Estimated by a model fitted to DFT

Formula, Method, Remark, Work of separation [J m⁻²]
PdHg(110) [P4/mmm] on top of Cu3PSe4(010) [Pmn2_1], ML-predicted r2SCAN+rVV10, this method failed a lab check: work of separation, 0.95
Ta5B6(010) [Cmmm] on top of BaPbO3(121) [Imma], ML-predicted r2SCAN+rVV10, this method failed a lab check: work of separation, 3.17
Cs(110) [Im-3m] on top of ZnS(110) [F-43m], ML-predicted r2SCAN+rVV10, this method failed a lab check: work of separation, 0.48
TiB(101) [Pnma] on top of LiI(100) [Fm-3m], ML-predicted r2SCAN+rVV10, this method failed a lab check: work of separation, 0.99
Ca(111) on HfC(001) (rock salt structure), ML-predicted r2SCAN+rVV10, "this method has passed no lab check, and failed one on pairs that react", 1.7
Pt3Si(10-1) [C2/m] on top of BiO2(100) [C2/c], ML-predicted r2SCAN+rVV10, this method failed a lab check: work of separation, 1.56
Pnma LaYO3(100) on Cmc21 BaZnF4(010), ML-predicted r2SCAN+rVV10, -, 0.96
Fe(100) [Im-3m] on top of MnO2(100) [P4_2/mnm], ML-predicted r2SCAN+rVV10, this method failed a lab check: work of separation, 2.74
Nb3B4(001) [Immm] on top of Mg(10-10) [P6_3/mmc], ML-predicted r2SCAN+rVV10, -, 2.81
V(111) [Im-3m] on top of TiSi2(021) [Cmcm], ML-predicted r2SCAN+rVV10, -, 4.48
VB(010) [Cmcm] on top of ZrMo2(110) [Fd-3m], ML-predicted r2SCAN+rVV10, -, 4.86
I41/amd Sn(101) on Pnma ZrPtGe(001), ML-predicted r2SCAN+rVV10, -, 2.29
Y2C(10-14) [R-3m] on top of Sb2Te2Se(0001) [R-3m], ML-predicted r2SCAN+rVV10, this method failed a lab check: work of separation, 1.89
Pt(111) on LiF(001) (rock salt type), ML-predicted r2SCAN+rVV10, this method failed a lab check: a work of adhesion's change between two substrates, 0.51
Mg(0001) on Ti-terminated TiB2(0001) (aluminium diboride type), ML-predicted r2SCAN+rVV10, "this method has passed no lab check, and failed one on pairs that react", 2.74
RuAl(110) on BeO(10−10) (wurtzite type), ML-predicted r2SCAN+rVV10, this method failed a lab check: a work of adhesion's change between two substrates, 1.01
ThGe(100) [Fm-3m] on top of MgMoN2(10-12) [P6_3/mmc], ML-predicted r2SCAN+rVV10, this method failed a lab check: work of separation, 2.4
AgGaTe2(101) [I-42d] on top of ZrSe3(001) [P2_1/m], ML-predicted r2SCAN+rVV10, -, 0.24
PmPo(100) [Fm-3m] on top of CdTe(100) [F-43m], ML-predicted r2SCAN+rVV10, this method failed a lab check: work of separation, 0.98
Fe(100) [Im-3m] on top of Al2O3(0001) [R-3c], ML-predicted r2SCAN+rVV10, this method failed a lab check: work of separation, 1.25
Pm-3m HfRu(110) on I41/amd Mo2N(100), ML-predicted r2SCAN+rVV10, -, 3.83
P-3m1 Ni2In3(01-11) on Cmcm ScSi(010), ML-predicted r2SCAN+rVV10, -, 1.8
TiB(101) [Pnma] on top of TiC(100) [Fm-3m], ML-predicted r2SCAN+rVV10, -, 3.58
Pt(111) on HfN(110) (rock salt type), ML-predicted r2SCAN+rVV10, "this method has passed no lab check, and failed one on pairs that react", 4.37